Values estimated by a neural network for possibly hypothetical materials (not calculations).

1. Ti host with Tc solute at T = 600 K: ML-r2SCAN free energy of segregation to grain boundaries -0.44 eV
2. Al host with In solute at T = 750 K: ML-r2SCAN free energy of segregation to grain boundaries -0.50 eV
3. P in Ti at 750 K: ML-r2SCAN free energy of segregation to grain boundaries -0.66 eV
4. Ru host with In solute at T = 450 K: ML-r2SCAN free energy of segregation to grain boundaries -0.75 eV
5. S in Ta at 500 K: ML-r2SCAN free energy of segregation to grain boundaries -2.33 eV
6. Au host with Zn solute at T = 400 K: ML-r2SCAN free energy of segregation to grain boundaries -0.18 eV
7. Pd host with Zn solute at T = 750 K: ML-r2SCAN free energy of segregation to grain boundaries -0.11 eV
8. Co host with O solute at T = 850 K: ML-r2SCAN free energy of segregation to grain boundaries -0.99 eV
9. Cu host with Mn solute at T = 500 K: ML-r2SCAN free energy of segregation to grain boundaries -0.24 eV
10. Cu host with Tc solute at T = 850 K: ML-r2SCAN free energy of segregation to grain boundaries -0.29 eV
11. Co host with Se solute at T = 900 K: ML-r2SCAN free energy of segregation to grain boundaries -0.76 eV
12. Ir host with Ba solute at T = 550 K: ML-r2SCAN free energy of segregation to grain boundaries -2.68 eV